Ti13W2O32 (C2) by ML-r2SCAN+rVV10 → K0 184 GPa